Calculated results with some random noise added

approximate HSE06 gives germanium-site phosphorus next to germanium-site phosphorus in quartz-type GeO₂ a pair binding energy (positive = bound) for Fermi level in the middle of the gap of -0.88 eV.